Surrogate-model predictions for materials that may not exist

formula; space group; system; theory; remark; result
Pm-3m CoGa(110) on a Pmc21 ScAlN2(010) [wurtzite (10-10)] substrate; -; -; ML-r2SCAN+rVV10 with HSE06 band edges; this method failed a lab check; electron barrier 2.29 eV
orthorhombic In2SiP; Cmcm, #63; (010) surface plane; ML-r2SCAN+rVV10; -; work function 4.32 eV
monoclinic Ba3Ga2Se6; C2/c, #15; (111) surface plane; ML-r²SCAN; -; ionization potential 4.87 eV
NaInS2; R-3m; (10-110) surface, from the bulk band edges; ML-r²SCAN; -; ionization potential 5.82 eV
tetragonal Y8Ti3In2S21; P4/mmm, #123; -; ML-r2SCAN+D4; -; formation energy -1.87 eV/atom
tetragonal Pt3Cd2; I4/mmm, #139; (213) surface plane; ML-r2SCAN+rVV10; -; surface energy 1.65 J/m2
orthorhombic LaCoO3; Pnma, #62; at 300 K; ML-r2SCAN+U; -; isotopically pure lattice thermal conductivity 5.2 W/(m K)
rhombohedral Zr2TiMo4MnN3; R-3m, #166; -; ML-GGA-PBEsol; -; estimated band gap 0.00 eV
Ti0.8Dy0.2O1.9/Si gate stack; -; -; ML-r2SCAN with hybrid band edges; "a learned potential made the glass; this method failed a lab check; 4f levels left out"; electron barrier 0.26 eV
trigonal CaMg2N2; P-3m1, #164; -; ML-DD-r2SCANH with spin-orbit coupling; -; estimated band gap 3.88 eV
rhombohedral BaIn4Ge2; R-3m, #166; -; ML-r²SCAN; -; plasma frequency 4.29 eV
amorphous Si56B22Na22 oxynitride with 22% N; -; -; ML-r²SCAN; a learned potential made the glass; static dielectric constant 5.49